Task: estimate the ML-HSE06 + SOC result for the InAlAs (In fraction 0.75)–Al0.0625Ga0.9375As0.375Sb0.625 heterointerface, strained to GaSb (001) (remark: this method failed a lab check).
Answer: conduction band offset of Al0.0625Ga0.9375As0.375Sb0.625 with respect to In0.75Al0.25As 0.2 eV

Task: estimate the ML-HSE06 + SOC result for GaAs/Hg0.5Zn0.5S on GaAs(001) (remark: this method failed a lab check).
Answer: conduction band offset of Hg0.5Zn0.5S with respect to GaAs -0.7 eV

Q: What does ML-HSE06 + SOC give for In0.5Ga0.5As0.9375Sb0.0625/In0.75Al0.25As on GaSb(001) (remark: this method failed a lab check)?
A: The conduction band offset of In0.75Al0.25As with respect to In0.5Ga0.5As0.9375Sb0.0625 is 0.2 eV.

Q: What does ML-HSE06 + SOC give for the In0.5Al0.125Ga0.375As0.6875P0.3125–In0.4375Ga0.5625As0.5625P0.4375 heterointerface, strained to InP (110) (remark: this method failed a lab check)?
A: The conduction band offset of In0.4375Ga0.5625As0.5625P0.4375 with respect to In0.5Al0.125Ga0.375As0.6875P0.3125 is -0.1 eV.

Q: What does ML-HSE06 + SOC give for Si/Si0.15625Ge0.84375 on GaAs(001) (remark: this method failed a lab check)?
A: The conduction band offset of Si0.15625Ge0.84375 with respect to Si is 0.7 eV.

Q: What does ML-HSE06 + SOC give for the AlGaN (Al fraction 0.375)–In0.1875Al0.4375Ga0.375N heterointerface, strained to GaN (0001) (remark: this method failed a lab check)?
A: The conduction band offset of In0.1875Al0.4375Ga0.375N with respect to Al0.375Ga0.625N is -0.5 eV.

Task: estimate the ML-HSE06 + SOC result for the Si0.71875Ge0.21875Sn0.0625–Si0.34375Ge0.5625Sn0.09375 heterointerface, strained to Si0.875Ge0.125 (110) (remark: this method failed a lab check).
Answer: conduction band offset of Si0.34375Ge0.5625Sn0.09375 with respect to Si0.71875Ge0.21875Sn0.0625 0.0 eV

Q: What does ML-HSE06 + SOC give for the AlAs–InAlP (In fraction 0.75) heterointerface, strained to InP (001) (remark: this method failed a lab check)?
A: The conduction band offset of In0.75Al0.25P with respect to AlAs is 0.0 eV.

Task: estimate the ML-HSE06 + SOC result for the InGaAs (In fraction 0.0625)–InAlAs (In fraction 0.125) heterointerface, strained to Si0.875Sn0.125 (001) (remark: this method failed a lab check).
Answer: conduction band offset of In0.125Al0.875As with respect to In0.0625Ga0.9375As 0.2 eV

Task: estimate the ML-HSE06 + SOC result for the GeSn (Sn fraction 0.09375)–SiGe (Ge fraction 0.28125) heterointerface, strained to ZnS0.75Se0.25 (110) (remark: this method failed a lab check).
Answer: conduction band offset of Si0.71875Ge0.28125 with respect to Ge0.90625Sn0.09375 0.1 eV

Q: What does ML-HSE06 + SOC give for the InAs–InAlAs (In fraction 0.625) heterointerface, strained to In0.875Al0.125As (001) (remark: this method failed a lab check)?
A: The conduction band offset of In0.625Al0.375As with respect to InAs is 0.5 eV.

Task: estimate the ML-HSE06 + SOC result for the In0.75Ga0.25As0.375P0.625–AlGaAs (Al fraction 0.125) heterointerface, strained to GaAs (001) (remark: this method failed a lab check).
Answer: conduction band offset of Al0.125Ga0.875As with respect to In0.75Ga0.25As0.375P0.625 0.3 eV

Task: estimate the ML-HSE06 + SOC result for Ge/In0.0625Al0.5Ga0.4375As0.8125P0.1875 on Ge(110) (remark: this method failed a lab check).
Answer: conduction band offset of In0.0625Al0.5Ga0.4375As0.8125P0.1875 with respect to Ge 0.3 eV

Task: estimate the ML-HSE06 + SOC result for the SiGe (Ge fraction 0.09375)–GaAs heterointerface, strained to Si (110) (remark: this method failed a lab check).
Answer: conduction band offset of GaAs with respect to Si0.90625Ge0.09375 0.3 eV

Q: What does ML-HSE06 + SOC give for the Al0.0625Ga0.9375As0.125Sb0.875–GaSb heterointerface, strained to InAs (110) (remark: this method failed a lab check)?
A: The conduction band offset of GaSb with respect to Al0.0625Ga0.9375As0.125Sb0.875 is 0.2 eV.

Q: What does ML-HSE06 + SOC give for the In0.1875Al0.6875Ga0.125N–AlGaN (Al fraction 0.125) heterointerface, strained to GaN (0001) (remark: this method failed a lab check)?
A: The conduction band offset of Al0.125Ga0.875N with respect to In0.1875Al0.6875Ga0.125N is -0.1 eV.

Q: What does ML-HSE06 + SOC give for the SiGe (Ge fraction 0.28125)–Si0.1875Ge0.75Sn0.0625 heterointerface, strained to Si0.5Ge0.5 (001) (remark: this method failed a lab check)?
A: The conduction band offset of Si0.1875Ge0.75Sn0.0625 with respect to Si0.71875Ge0.28125 is 0.3 eV.

Task: estimate the ML-HSE06 + SOC result for the In0.3125Al0.6875As0.5625Sb0.4375–InAsSb (Sb fraction 0.0625) heterointerface, strained to Ge (110) (remark: this method failed a lab check).
Answer: conduction band offset of InAs0.9375Sb0.0625 with respect to In0.3125Al0.6875As0.5625Sb0.4375 -0.6 eV

Task: estimate the ML-HSE06 + SOC result for the Cd0.0625Mg0.9375S0.75Te0.25–Al0.25Ga0.75As0.5Sb0.5 heterointerface, strained to Si0.21875Ge0.78125 (001) (remark: this method failed a lab check).
Answer: conduction band offset of Al0.25Ga0.75As0.5Sb0.5 with respect to Cd0.0625Mg0.9375S0.75Te0.25 0.0 eV

Task: estimate the ML-HSE06 + SOC result for the Zn0.4375Cd0.375Mg0.1875S0.1875Te0.8125–ZnTe heterointerface, strained to GaSb (001) (remark: this method failed a lab check).
Answer: conduction band offset of ZnTe with respect to Zn0.4375Cd0.375Mg0.1875S0.1875Te0.8125 0.5 eV

Q: What does ML-HSE06 + SOC give for the AlGaSb (Al fraction 0.9375)–InAs heterointerface, strained to AlSb (001) (remark: this method failed a lab check)?
A: The conduction band offset of InAs with respect to Al0.9375Ga0.0625Sb is -1.5 eV.

Task: estimate the ML-HSE06 + SOC result for the In0.3125Ga0.6875P0.125Sb0.875–InP heterointerface, strained to InAs (001) (remark: this method failed a lab check).
Answer: conduction band offset of InP with respect to In0.3125Ga0.6875P0.125Sb0.875 -0.3 eV

Task: estimate the ML-HSE06 + SOC result for the AlAsSb (Sb fraction 0.0625)–InGaAs (In fraction 0.1875) heterointerface, strained to GaAs (001) (remark: this method failed a lab check).
Answer: conduction band offset of In0.1875Ga0.8125As with respect to AlAs0.9375Sb0.0625 -0.3 eV

Task: estimate the ML-HSE06 + SOC result for In0.5Ga0.5As/In0.8125Ga0.1875P on InAs(001) (remark: this method failed a lab check).
Answer: conduction band offset of In0.8125Ga0.1875P with respect to In0.5Ga0.5As 0.4 eV